Neural-network predictions (not first-principles results).

We ran ML-r2SCAN meta-GGA on ScCrFe5P14 in P21/m (remark: without LO-TO splitting) and found that its top optical phonon is 496 cm⁻¹.
We ran ML-r2SCAN meta-GGA on a (0001)-oriented Ac₁₂Ba₂S₁₄Se₇ surface in R-3 and found that its adsorption energy of CO by r2SCAN is -0.51 eV.